However they are worded, all statements below give machine-learned estimates of the named method's results, not calculations or measurements. Some random noise has been added.

Using estimated HSE06, we find that the cluster binding energy (isolated neutral vacancy and dopants minus the neutral cluster) for a cluster of two C and one Te substituted next to a vacancy in diamond-cubic germanium is 2.97 eV.
We report the estimated HSE06 pairing energy for neutral defects (> 0 is attractive) for Sn on Si's site next to interstitial Sc in diamond cubic Si (Fd-3m) as 0.5 eV.
For a system consisting of the zinc-chromium pair (Zn_i–Cr_i) in diamond-cubic germanium (#227), the estimated HSE06 binding energy (positive if they attract) (between neutral defects) is 1.33 eV.
Evaluating the binding energy (neutral defects, isolated defects minus complex) for a vanadium interstitial defect paired with Fe replacing Si in zincblende SiGe (F-43m, ordered alloy phase) with estimated HSE06 gives 2.6 eV.
Q: What is the estimated HSE06 trapping energy (energy released when the neutral cluster binds one more neutral interstitial) for the complex formed when interstitial C joins a vacancy with one Mg on neighbouring lattice sites in α-germanium? A: 4.0 eV.
Turning to the $\mathrm{Ti_{i}}$–$\mathrm{Mg_{Si}}$ complex in diamond cubic Si, the estimated HSE06 binding energy for neutral defects (> 0 is attractive) amounts to 2.4 eV.
For B on Ge's site next to interstitial H in zinc-blende SiGe (F-43m, an ordered alloy), the estimated HSE06 Eb (neutral pair from neutral constituents, energy cost of separating the pair) is 1.5 eV.
Property: complex binding energy for neutral defects (positive = bound); system: the Se–Na complex (Se(Ge)–Naᵢ) in diamond-cubic Ge (#227); estimated HSE06 value: about 0.5 eV.
When a vacant site bordered by one C and three Zn in substitutional positions in Si (remark: all defects neutral) is treated with estimated HSE06, the total cluster binding energy is 5.37 eV.
At the estimated HSE06 level, the association energy (neutral pair from neutral constituents, > 0 is attractive) for Sc in an interstitial position neighboring Pt in an interstitial position in silicon (Si) is 1.0 eV.
When a dopant-vacancy complex of composition ZnSV in Si is treated with estimated HSE06, the overall cluster binding energy (all species neutral, positive when more stable than the fully separated parts) is 4.7 eV.
Note on Sc on Si's site next to interstitial Mn in diamond cubic Si (Fd-3m): binding energy (positive if they attract) (between neutral defects) with estimated HSE06 is 2.22 eV.
As for Cl at an interstitial site trapped by the vacancy-dopant cluster ZnV in diamond cubic Si (Fd-3m), the sequential binding energy (energy with which the preformed neutral cluster holds one further neutral interstitial) with estimated HSE06 comes out at about 4.25 eV.
The estimated HSE06 result for the complex binding energy (energy cost of separating the pair) for neutral defects of sodium substituting for silicon adjacent to the scandium interstitial (Na_Si–Sc_i) in zinc blende SiGe (F-43m, no. 216, ordered alloy) is 2.9 eV.
For Cd on Ge's site next to Ni on Ge's site in diamond-cubic Ge (Fd-3m), the binding energy for neutral pair from neutral constituents (positive = bound) expected from estimated HSE06 is 0.4 eV.
Turning to a vacancy whose nearest neighbours include two B and one Sb in Si (elemental silicon) (remark: all defects neutral), the estimated HSE06 total cluster binding energy amounts to 2.98 eV.
